Output of a DFT surrogate for real and hypothetical materials (not calculations).

| crystal | symmetry | functional | result |
|---|---|---|---|
| Ca9Cu2Sn2O14 | P21/m | ML-r2SCAN+U | average linear thermal expansivity at T = 300 K 10.1 10⁻⁶/K |
| Ti16Si14SnGe | Ibam, #72 | ML-r2SCAN, quasi-harmonic to first order | mean linear thermal expansion coefficient at 300 K from r2SCAN 9.0 10⁻⁶/K |
| Y2AgSi3 | Fmmm, #69 | ML-r2SCAN, quasi-harmonic to first order | mean linear thermal expansion coefficient at 300 K from r2SCAN 10.7 10⁻⁶/K |
| SrCa3Pu4O12 | Cmc21, #36 | ML-r2SCAN, quasi-harmonic to first order | mean linear thermal expansion coefficient at 300 K from r2SCAN 9.2 10⁻⁶/K |
| IrAu2 | Pmmn, #59 | ML-r2SCAN | average linear thermal expansivity at T = 300 K 12.7 10⁻⁶/K |
| Mo3Al | Pm-3n, #223 | ML-r2SCAN | average linear thermal expansivity at T = 300 K 5.6 10⁻⁶/K |
| LaNb3O9 | Cmcm | ML-r2SCAN, quasi-harmonic to first order | mean linear thermal expansion coefficient at 300 K from r2SCAN 7.6 10⁻⁶/K |
| Ho2MgTa6B18 | R-3m | ML-r2SCAN, quasi-harmonic to first order | mean linear thermal expansion coefficient at 300 K from r2SCAN 5.6 10⁻⁶/K |
| CrRh3 | I4/mmm, #139 | ML-r2SCAN, quasi-harmonic to first order | mean linear thermal expansion coefficient at 300 K from r2SCAN 9.4 10⁻⁶/K |
| CuMg2InS4 | I-42m, #121 | ML-r2SCAN, quasi-harmonic to first order | mean linear thermal expansion coefficient at 300 K from r2SCAN 7.1 10⁻⁶/K |
| Ca3P2O8 | C2/c, #15 | ML-r2SCAN, quasi-harmonic to first order | mean linear thermal expansion coefficient at 300 K from r2SCAN 14.6 10⁻⁶/K |
| C13H13ClN2O | P-1, #2 | ML-r2SCAN, quasi-harmonic to first order | mean linear thermal expansion coefficient at 300 K from r2SCAN 21.8 10⁻⁶/K |
| ZrIn3Ga8C10 | Pm, #6 | ML-r2SCAN | average linear thermal expansivity at T = 300 K 7.1 10⁻⁶/K |
| Pd2Pb | Pnma | ML-r2SCAN, quasi-harmonic to first order | mean linear thermal expansion coefficient at 300 K from r2SCAN 17.4 10⁻⁶/K |
| BiAs | R3m, #160 | ML-r2SCAN+rVV10, quasi-harmonic to first order | mean linear thermal expansion coefficient at 300 K from r2SCAN 10.9 10⁻⁶/K |
| PbZr3O2 | P63/mmc | ML-r2SCAN, quasi-harmonic to first order | mean linear thermal expansion coefficient at 300 K from r2SCAN 9.9 10⁻⁶/K |